Machine-learning estimates for materials that may not exist (not first-principles results):

ML-r2SCAN+rVV10 gives niobium nitride (10-10) [P-6m2]/NaErS2(10-14) [R-3m], lattice match 2 (remark: this method failed a lab check) a work of separation of 0.65 J/m2. ML-r2SCAN+rVV10 predicts that tin dioxide (110) [P4_2/mnm]/ruthenium diarsenide (101) [Pnnm] (remark: this method failed a lab check) has a work of separation of 1.54 J/m2.